Predictions of a model fitted to DFT for possibly hypothetical materials (not simulated directly):

According to ML-r²SCAN+U, MgFeO₂ [I4̄2d] has a Young's modulus of 104 GPa.
According to ML-DFT (r2SCAN), N₂Te₄O₁₃ [Pc] has a Young's modulus of 48 GPa.